Estimates for ideal, clean interfaces

* film of CoSi(110) [P213] on NiSb2(101) [Pnnm]: estimated r²SCAN+rVV10 work of interfacial separation 1.8 J m-2
* film of V3Si(100) [Pm-3n] on HfSi(210) [Pnma]: estimated r²SCAN+rVV10 work of interfacial separation 3.3 J m-2
* film of Ti6Ge5(010) [Ibam] on Nb(110) [Im-3m]: estimated r²SCAN+rVV10 work of interfacial separation 3.8 J m-2